Surrogate-model predictions

wurtzite GaN in P63mc, P on N's site next to interstitial Cl / ML-HSE06 / binding energy (attraction positive) for P_N(0) + Cl_i(-1) → P_N–Cl_i(-1): 0.21 eV